ML-r²SCAN predicts that Ba₄Na₆O₁₉S₂Te₂ (No. 14) has an estimated bandgap energy of 3.66 eV.

ML-r²SCAN+rVV10 with HSE06 band edges gives arsenic on the tellurium site (As_Te) in AgCaSbTe₃ (No. 11) (defect formation energy minimized over growth conditions) (remark: further charges may be stable) a midgap formation energy of 0.31 eV.